Estimates for ideal, clean interfaces

Calculations on Na(110) on SnO2-terminated BaSnO3(001) with ML-estimated r2SCAN+rVV10 (remark: this method failed a lab check: a work of adhesion's change between two substrates) yield an interface separation energy of 1.8 J m-2.
Calculations on Fm-3m Pt(100) on Fd-3m NdPt2(100) with ML-estimated r2SCAN+rVV10 yield a work of separation per unit area of 4.3 J m-2.
With ML-estimated r2SCAN+rVV10, we obtain for CsCl-type SmRh(100) with a tetragonal ZrSiS(001) overlayer a work of separation per unit area of 2.5 J m-2.
Calculations on cubic GeTe(110) with a tetragonal ScVO4(100) overlayer with ML-estimated r2SCAN+rVV10 yield a work of separation per unit area of 0.5 J m-2.
Calculations on rhombohedral NaYS2(10-11) with a tetragonal WSi2(001) overlayer with ML-estimated r2SCAN+rVV10 (remark: this method failed a lab check: work of separation) yield a work of separation per unit area of 0.9 J m-2.
With ML-estimated r2SCAN+rVV10, we obtain for orthorhombic Cr3C2(001) with an orthorhombic BaPd(010) overlayer a work of separation per unit area of 1.5 J m-2.
With ML-estimated r2SCAN+rVV10, we obtain for Ag(001) on YSi(111) (remark: this method has passed no lab check, and failed one on pairs that react) an interface separation energy of 1.8 J m-2.
With ML-estimated r2SCAN+rVV10, we obtain for chalcopyrite MgGeAs2(001) with a PbFCl-type CaHBr(001) overlayer a work of separation per unit area of 0.2 J m-2.